Surrogate-model predictions

ZrHfO₄ in Pc, In-for-Zr substitution complexed with a Li-for-Zr substitution, ordered alloy structure
functional: surrogate HSE06
remark: shallow levels aren't counted
transition level above valence band (-1/-2): 1.42 eV

4H-SiC in P63mc, As on C's site next to a vacancy of C
functional: ML-HSE06
binding energy (positive if they attract) (between neutral defects): 2.08 eV

alpha-quartz SiO₂ in P3₂21, Mg-for-Si substitution complexed with a P-for-O substitution
functional: surrogate HSE06
binding energy (positive if they attract) (between neutral defects): 5.3 eV

HfO₂ in Pca2₁, Sn-for-Hf substitution complexed with H in an interstitial position
functional: ML-estimated HSE06
binding energy (positive if they attract) (Sn_Hf(0) + H_i(+1) → Sn_Hf–H_i(+1)): 0.15 eV

Si-I, substitutional Zn dopant complexed with Mn in an interstitial position
functional: ML-estimated HSE06
remark: shallow levels aren't counted
transition level above valence band (+1/0): 0.43 eV

hexagonal La₂O₃, Na-for-La substitution complexed with Cr in an interstitial position
functional: ML-predicted HSE06
binding energy (positive if they attract) (Na_La(-2) + Cr_i(-1) → Na_La–Cr_i(-3)): 0.1 eV

wurtzite GaN in P63mc, Ag on Ga's site next to Li on Ga's site
functional: ML-HSE06
remark: shallow levels aren't counted
transition level above valence band (-3/-4): 2.92 eV

corundum (Al₂O₃), B-for-Al substitution complexed with a N-for-O substitution
functional: estimated HSE06
binding energy (positive if they attract) (between neutral defects): 0.65 eV

beta-Si3N4 in P63/m, P on N's site next to interstitial Na
functional: estimated HSE06
remark: shallow levels aren't counted
transition level above valence band (+1/-1): 4.42 eV

rutile SnO₂, Zn-for-Sn substitution complexed with Be in an interstitial position
functional: ML-HSE06
binding energy (positive if they attract) (Zn_Sn(0) + Be_i(+2) → Zn_Sn–Be_i(+2)): 0.89 eV

zinc-blende GaAs in F-43m, C-for-As substitution complexed with Cl in an interstitial position
functional: surrogate HSE06
binding energy (positive if they attract) (Fermi level at the valence band's top): 0.9 eV

bixbyite In₂O₃ in Ia-3, K-for-In substitution complexed with a Mg-for-In substitution
functional: surrogate HSE06
binding energy (positive if they attract) (K_In(0) + Mg_In(-1) → K_In–Mg_In(-1)): 1.02 eV

wurtzite AlN in P63mc, I on N's site next to W on Al's site
functional: surrogate HSE06
remark: shallow levels aren't counted
transition level above valence band (0/-1): 4.93 eV

β-Ga2O3 in C2/m, B on Ga's site next to interstitial Ni
functional: ML-HSE06
remark: shallow levels aren't counted
transition level above valence band (+1/0): 3.35 eV

rhombohedral AlLaO₃, S-for-O substitution complexed with a Sr-for-La substitution
functional: estimated HSE06
binding energy (positive if they attract) (S_O(0) + Sr_La(-1) → S_O–Sr_La(-1)): 0.07 eV

zinc-blende ZnSe in F-43m, Si-for-Zn substitution complexed with N in an interstitial position
functional: ML-predicted HSE06
remark: shallow levels aren't counted
transition level above valence band (+1/-1): 2.36 eV

HfSiO₄ in I4₁/amd, Ag-for-Si substitution complexed with an O antisite on the Si site
functional: surrogate HSE06
binding energy (positive if they attract) (Ag_Si(-1) + O_Si(0) → Ag_Si–O_Si(-1)): 1.36 eV

ZnGaInO₄ in P2/m, Ge-for-Zn substitution complexed with H in an interstitial position, ordered alloy structure
functional: ML-estimated HSE06
binding energy (positive if they attract) (Ge_Zn(+2) + H_i(+1) → Ge_Zn–H_i(+3)): -0.67 eV

cubic InP in F-43m, Si-for-In substitution complexed with N in an interstitial position
functional: ML-estimated HSE06
remark: shallow levels aren't counted
transition level above valence band (+1/0): 0.4 eV